Surrogate-model predictions

crystal; functional; remark; ideal work of separation (W_sep) [J/m2]
BaO2(001)/ε-GaSe(0001) junction; ML-r2SCAN+rVV10; -; 0.31
Pd(100)/Bi4Si3O12(100) junction; ML-r2SCAN+rVV10; this method failed a lab check: work of separation; 1.34
YZn(111)/Ni3P(110) junction; ML-r2SCAN+rVV10; -; 2.92
CoB(001)/Sb2AsS2(20-1) junction; ML-r2SCAN+rVV10; this method failed a lab check: work of separation; 1.94
YNi2(110)/SrMoO4(112) junction; ML-r2SCAN+rVV10; this method failed a lab check: work of separation; 1.54
V(110)/Mo3Ga(110) junction; ML-r2SCAN+rVV10; -; 5.39
hexagonal GaN(10-10)/Ca2ZnN2(110) junction; ML-r2SCAN+rVV10; -; 1.3
WC(10-10)/CaIn2P2(0001) junction; ML-r2SCAN+rVV10; this method failed a lab check: work of separation; 2.3
Pb3O4(110)/cubic ZrO2(111) junction; ML-r2SCAN+rVV10; -; 0.62
ScNi2(110)/TaB2(10-12) junction; ML-r2SCAN+rVV10; -; 4.59
HoTe(100)/Rb2PtCl6(100) junction; ML-r2SCAN+rVV10; this method failed a lab check: work of separation; 0.46
CrO2(110)/LiBr(100) junction; ML-r2SCAN+rVV10; this method failed a lab check: work of separation; 0.66
ZnRh2O4(110)/TaRuSb(110) junction; ML-r2SCAN+rVV10; -; 3.44
Pt(110)/NbP(101) junction; ML-r2SCAN+rVV10; -; 4.3
HfGeTe4(010)/GaP(100) junction; ML-r2SCAN+rVV10; -; 0.3
V3B4(001)/Pd2B(110) junction; ML-r2SCAN+rVV10; -; 3.55
Fm-3m MnS(100) on Pa-3 MgTe2(100); ML-r2SCAN+rVV10; -; 0.47
Rh(100)/BaAu2P4(001) junction; ML-r2SCAN+rVV10; this method failed a lab check: work of separation; 4.11
YGa2(11-20)/SrMg(100) junction; ML-r2SCAN+rVV10; -; 2.03
Ti2AlC(0001)/TiTc(110) junction; ML-r2SCAN+rVV10; -; 4.77
Fd-3m LuRh2(110) on P42/nmc HfO2(100); ML-r2SCAN+rVV10; this method failed a lab check: work of separation; 1.91
CoB(210)/BiOBr(001) junction; ML-r2SCAN+rVV10; this method failed a lab check: work of separation; 0.46
Nb3Pt(100)/NbPd3(001) junction; ML-r2SCAN+rVV10; -; 4.73
P-6m2 NbN(10-11) on Fm-3m Al(110); ML-r2SCAN+rVV10; -; 3.05
Mo2N(001)/HfTe3(001) junction; ML-r2SCAN+rVV10; -; 1.56
YGe3(001)/CaTi2O4(010) junction; ML-r2SCAN+rVV10; -; 1.67
PtGe(001)/Cu(110) junction; ML-r2SCAN+rVV10; -; 2.72
LiGa(110)/Cu(111) junction; ML-r2SCAN+rVV10; -; 2.39
TaAs(001)/DyCl3(010) junction; ML-r2SCAN+rVV10; this method failed a lab check: work of separation; 0.88
NbB2(10-11)/BaHI(001) junction; ML-r2SCAN+rVV10; this method failed a lab check: work of separation; 0.36
SrGa4(103)/Mo2N(001) junction; ML-r2SCAN+rVV10; -; 2.34
Ti2AlC(0001)/NiSi3P4(102) junction; ML-r2SCAN+rVV10; this method failed a lab check: work of separation; 3.71